Within ML-r²SCAN, SiH4TlCl3 (R3) is found to have an electron mass (in the ab plane) of 1.0 m_e.